Estimates, from a fitted model

# ML-estimated formation energy [eV/atom]
P-3m1 Cs3Li(MoO4)2 = -2.25
CoCs = 0.23
ZrVGaRh = -0.62
Mg21In25 = -0.14
P21/c Ba2DyBr7 = -2.44
K2H4Pd = -0.33
Gd0.98Tb0.02CoO2.968 = -2.60
MgPt2 = -0.60
TbSBr = -2.30
LuIrPdSe2O8 = -1.48
NiHg3 = 0.03
SrAl4CrO10 = -3.02
Na2CeN2 = -0.87
Zn3S2 = -0.67
Cu3O4 = -0.58
SnSO = -1.17
TiBCr = -0.57
MgAl2Pt = -0.74
CrMn3 = -0.07
Cs3TlCl6 = -1.75
Mn17Si4 = -0.20
Bi0.94Sb0.06 = 0.01
Cs2LiGdCl6 = -2.48
Cu2PtSe2 = -0.25
Mo3SO10 = -1.78
Na3WO3I = -1.91
BiS0.26Se0.74I = -0.37
Er2Br5 = -2.05
MnP3 = -0.35
strontium bromate = -0.82
RbPO2Cl2 = -2.11